Learned estimates of DFT results (not simulated directly):

Calculations on Sc6Zn16Ni2Ag3 (Pca2_1) with ML-r2SCAN yield a Drude plasma energy ħΩ_p of 3.00 eV. With ML-r2SCAN, we obtain for HfZn2Fe5Co3Pt (I4/m) a Drude plasma energy ħΩ_p of 4.13 eV.